| compound | space group | method | result |
|---|---|---|---|
| Sr3ScFe6Mo2O16 | Cm | ML-r2SCAN+U | hole effective mass 7 m_0 |
| Mg₂Bi₄RbO₄F₉ | Cc | an ML model of a calculation of effective masses (r2SCAN on HSE06's structure, without spin-orbit coupling) | mean hole effective mass mh* 9 m_0 |
| RbClO4 | F-43m | ML-r²SCAN | hole effective mass 7 m_0 |
| Bi₂GeMoO₈ | I-4 | ML-r²SCAN | hole effective mass 1.4 m_0 |
| VInNa₂F₈ | Cmmm | ML-r2SCAN+U | hole effective mass 35 m_0 |
| mercuric iodide | Pnma | ML-r2SCAN+rVV10 | hole effective mass 1.3 m_0 |
| PdMgLi₂S₄ | P-1 | ML-r²SCAN | hole effective mass 1.2 m_0 |
| CaSiAs₂S₆ | P-1 | ML-r²SCAN | hole effective mass 1.8 m_0 |
| ZnBe₂TeO₆ | Fm-3m | ML-r²SCAN | hole effective mass 1.9 m_0 |
| PbCaF₄ | I4₁/a | ML-r²SCAN | hole effective mass 4 m_0 |
| MoO₅S | C2/c | ML-r²SCAN | hole effective mass 0.7 m_0 |
| RbFr₂SbCl₆ | Fm-3m | ML-r2SCAN+rVV10 | hole effective mass 2.8 m_0 |
| SrMo₃B₄O₁₂ | P1 | ML-r2SCAN+U | hole effective mass 12 m_0 |
| AlGe₂N₃ | P-6m2 | ML-r²SCAN | hole effective mass 0.7 m_0 |
| BiSrO₂Cl | Cmcm | ML-r²SCAN | hole effective mass 2.8 m_0 |
| TiZr₇Hf₈Ra₁₆O₄₈ | Fm-3m | ML-r²SCAN | hole effective mass 2.4 m_0 |
| VBiTeO₆ | P-4n2 | ML-r²SCAN | hole effective mass 2.2 m_0 |
| AcLaMgO₄ | Imma | ML-r²SCAN | hole effective mass 2.0 m_0 |
| HoRbS₂ | R-3m | ML-r2SCAN+rVV10 | hole effective mass 0.9 m_0 |
| C₁₃H₁₈BrNO₂ | P2₁ | ML-r2SCAN+rVV10 | hole effective mass 10 m_0 |
| Zn₇SiAg₇B₇Se₂₄ | P-1 | ML-r2SCAN+rVV10 | hole effective mass 1.9 m_0 |
| KB21H18 | P63/m | ML-r²SCAN | hole effective mass 13 m_0 |
| Ta₂ZrZnO₈ | P-1 | ML-r²SCAN | hole effective mass 2.6 m_0 |
| Y2P3O10 | P-1 | ML-r2SCAN+U | hole effective mass 12 m_0 |
| Ga₃ScCa₄S₁₀ | P2₁/c | ML-r2SCAN+rVV10 | hole effective mass 1.4 m_0 |
| AlAg₃S₃ | P2₁2₁2₁ | ML-r²SCAN | hole effective mass 1.6 m_0 |
| Ac2ScIn3Te2S4 | Amm2 | ML-r2SCAN+rVV10 | hole effective mass 0.3 m_0 |
| PbGe₇O₁₆ | Cmmm | ML-r²SCAN | hole effective mass 1.6 m_0 |
| beryllium pyrophosphate | Pnma | ML-r²SCAN | hole effective mass 5 m_0 |
| MoW₃O₄Se₃ | Amm2 | ML-r²SCAN | hole effective mass 0.8 m_0 |
| Ni₂CuCa₂O₈ | R-3m | ML-r2SCAN+U | hole effective mass 3.1 m_0 |
| AuSr₂As | R-3m | ML-r2SCAN+rVV10 | hole effective mass 2.4 m_0 |